ML estimates for materials that may not exist (not first-principles results).

We ran ML-r²SCAN+rVV10 on monoclinic C13H9NaN4O3 in Cc and found that its ratio of bulk modulus to shear modulus is 2.6.

We ran ML-r2SCAN on cubic Mn4Ta6N12Te in I-43m and found that its asymptotic Curie temperature is -564 K.

We ran ML-r²SCAN+rVV10 shifted to the HSE06 gap on C10H8Cl2N2Pd in P1 and found that its index of refraction n for 589 nm light is 2.0.

We ran ML-r²SCAN with HSE06 band edges on Ca vacancy in BaCa5O6 in I212121 (in the growth that favours it most) (remark: further charges may be stable) and found that its formation energy (charge +1, Fermi level at VBM) is 3.2 eV.